amorphous Ga25In23As8Se44 was studied in ML-r²SCAN+rVV10 (remark: a learned potential made the glass), where its volumetric mass density equals 5.44 g/cm³.